Surrogate-model predictions

{"formula": "baddeleyite-type HfO2", "case": "complex of interstitial Li and a Li interstitial", "xc": "ML-estimated HSE06", "remark": "shallow levels aren't counted", "depth of the +2/0 level below the CBM [eV]": 0.7}